ML-r²SCAN with hybrid band edges predicts that monolayer WSe₂ covered by a-Si₀.₈Tm₀.₂O₁.₉ (remark: a learned potential made the glass; this method failed a lab check; 4f levels left out) has an electron tunneling barrier of 2.0 eV.

ML-r2SCAN predicts that SrMg₃In₉ (C2/m) has a bulk modulus K of 43 GPa.

ML-r²SCAN with HSE06 band edges gives the ZrB₂/AlN(101̄0) interface (remark: this method failed a lab check) a φBn of 2.6 eV.

ML-r2SCAN predicts that Ca₃Ti₂Se₇ (Pbcn) has an optical dielectric constant of 11.